# Learned estimates of DFT results

| Formula | Space group | System | Method | Remark | Result |
|---|---|---|---|---|---|
| Pnma MoO3(100) on R-3m NaYS2(0001) | - | - | ML-r2SCAN+rVV10 | this method failed a lab check | work of interfacial separation 0.46 J m⁻² |
| a-Hf₀.₉Zr₀.₁O₂ in contact with GaN | - | - | ML-r2SCAN with hybrid band edges | a learned potential made the glass; this method failed a lab check | conduction-band edge of the insulator above that of the semiconductor 1.81 eV |
| Co₄CaP₂(101) surface | P4₂/mnm, tetragonal | - | ML-r2SCAN | - | workfunction 3.17 eV |
| Dy on AlN(0001) | - | - | ML-r2SCAN with HSE06 band edges | this method failed a lab check; 4f levels left out | n-type Schottky barrier height 2.01 eV |
| a-La₀.₆Sc₀.₄O₁.₅ in contact with GaN | - | - | ML-r2SCAN with hybrid band edges | a learned potential made the glass; this method failed a lab check | conduction-band edge of the insulator above that of the semiconductor 1.73 eV |
| V (110)/Pd₂Si (0001) | - | - | ML-r2SCAN+rVV10 | this method failed a lab check | work of separation (WoS) 3.93 J m⁻² |
| AlAu₆Mg₈ | R-3, rhombohedral | - | ML-r2SCAN | without LO-TO splitting | highest-frequency Γ mode without LO–TO splitting 293 cm⁻¹ |
| SP₂ | Pnnm, orthorhombic | - | ML-GW (G0W0 from r2SCAN) | - | estimated band gap E_g 2.01 eV |
| IrSc on amorphous SiO2 | - | - | ML-r2SCAN | a learned potential made the glass | W_sep (unrelaxed) 2.39 J m⁻² |
| melt-quenched amorphous Si₃₁.₆B₆.₉O₃₇.₅N₂₄ | - | - | ML-r2SCAN | a learned potential made the glass | static dielectric constant 5.16 |
| NiCd3 | Cmcm | (011) surface | ML-r2SCAN | - | workfunction 4.07 eV |
| CsRb6Tl2Cu3O6 | I4/mmm | - | ML-r2SCAN+rVV10 | - | G 13.0 GPa |